Surrogate-model predictions

{"compound": "beta-SiC", "system": "Ge on Si's site next to a vacancy of Si", "method": "ML-HSE06", "binding energy (positive if they attract) (Fermi level at the conduction band's bottom) [eV]": -0.06}